Surrogate-model predictions for possibly hypothetical materials (not simulated directly)

## amorphous Ti₁₇.₉Zr₉.₄Nb₅.₂O₆₇.₅
ML-r2SCAN+rVV10 results
remark: a learned potential made the glass
mean bond length: 2.01 Å

## amorphous CoMoBP (atomic ratio Co:Mo:B:P = 55:6:4:35)
ML-r²SCAN results
remark: a learned potential made the glass
mean bond length: 2.43 Å

## amorphous Hf₂₆.₆Ta₄.₆La₁.₆O₆₇.₂
ML-r2SCAN+rVV10 results
remark: a learned potential made the glass
mean bond length: 2.11 Å

## amorphous Si₂₄.₆La₁₀.₅O₆₄.₉
ML-r2SCAN+rVV10 results
remark: a learned potential made the glass
mean bond length: 2.01 Å

## amorphous GeSi₂Te₂
ML-r2SCAN+rVV10 results
remark: a learned potential made the glass
mean bond length: 2.51 Å

## amorphous GaAgTeSe (atomic ratio Ga:Ag:Te:Se = 20:9:40:31)
ML-r2SCAN+rVV10 results
remark: a learned potential made the glass
mean bond length: 2.64 Å

## amorphous FeTaP (atomic ratio Fe:Ta:P = 81:8:11)
ML-r²SCAN results
remark: a learned potential made the glass
mean bond length: 2.61 Å

## amorphous As31S66Se3
ML-r2SCAN+rVV10 results
remark: a learned potential made the glass
mean bond length: 2.25 Å

## amorphous NbBS (atomic ratio Nb:B:S = 40:16:44)
ML-r2SCAN+rVV10 results
remark: a learned potential made the glass
mean bond length: 2.47 Å

## amorphous SiBO (atomic ratio Si:B:O = 39:57:4, 2.482 g/cm3)
ML-r2SCAN+rVV10 results
remark: a learned potential made the glass
mean bond length: 1.96 Å

## amorphous N68Ti32 oxide
ML-r2SCAN+rVV10 results
remark: a learned potential made the glass
mean bond length: 1.80 Å

## amorphous P92Co8 at 2.508 g/cm³
ML-r2SCAN+rVV10 results
remark: a learned potential made the glass
mean bond length: 2.25 Å

## amorphous MoNiK (atomic ratio Mo:Ni:K = 68:24:8)
ML-r²SCAN results
remark: a learned potential made the glass
mean bond length: 2.84 Å

## amorphous MoB (atomic ratio Mo:B = 74:26)
ML-r²SCAN results
remark: a learned potential made the glass
mean bond length: 2.69 Å

## amorphous ZrP (atomic ratio Zr:P = 55:45, 3.434 g/cm3)
ML-r2SCAN+rVV10 results
remark: a learned potential made the glass
mean bond length: 2.39 Å

## amorphous C42H35Y23 at 2.476 g/cm³
ML-r2SCAN+rVV10 results
remark: a learned potential made the glass
mean bond length: 2.05 Å